Surrogate-model predictions

When a TiSi2-type RuAl2(001)/orthorhombic BaMgF4(010) stack is calculated with estimated r2SCAN+rVV10, the work of separation per unit area is 0.48 J m⁻². We ran estimated r2SCAN+rVV10 on a trigonal Nd2O2S(0001)/monoclinic LaNbO4(22-1) stack and found that its work of separation per unit area is 1.33 J m⁻².